La0.5Bi0.5Sc0.25Lu0.75O3/Ba0.5Ca0.5Zr0.25Hf0.75O3 heterostructure (substrate: KTaO3(001)) by an ML model of a dielectric-dependent hybrid with spin–orbit coupling (remark: this method failed a lab check) => electron barrier from the first layer into the second 0.52 eV
crystalline HfWN2 on amorphous HfO2 with 7 O/nm² between them by ML-r²SCAN (remark: a learned potential made the glass; this method failed a lab check) => effective work function 4.65 eV
Al2GeO5 in Pnnm by ML-GW (G₀W₀@r²SCAN) => estimated band gap 7.20 eV
tetragonal SrY4Al13Fe3Ni4 in I-4m2, tetragonal, (1 0 0) surface plane by ML-r²SCAN => surface energy 1.45 J/m2
tetragonal GeO2 in P42/mnm, tetragonal, hydrogen in an interstitial position (H_i) by ML-HSE (remark: further charges may be stable) => transition level above valence band (+1/0) 3.75 eV
orthorhombic Sc4Sb9As3Se24 in Ama2, orthorhombic by ML-r²SCAN+rVV10 => shear modulus 16.4 GPa
tetragonal Ba2CuGaS4 in I-4, tetragonal, (1 0 0) surface plane by ML-r²SCAN => ionization potential 4.72 eV
monoclinic PrSbSiO6 in P21/c, monoclinic by ML-r²SCAN => mean lattice thermal conductivity with one isotope of each element at 300 K by the Boltzmann equation in r2SCAN 4.4 W/(m K)
NaSr(LaF4)(SeO4) in Pmmn, (001) surface by ML-r²SCAN => ionization potential 6.65 eV
hexagonal ZrRh3B2 in P6/mmm, hexagonal, (11-22) surface plane by ML-r²SCAN => surface energy 2.07 J/m2
cubic RhF3 in Pm-3m, cubic, (2 1 0) surface plane, from the bulk band edges by ML-r²SCAN => ionization potential 7.77 eV
rhombohedral TiCr4CSe in R3m, rhombohedral, (01-18) surface plane by ML-r²SCAN => surface energy 1.55 J/m2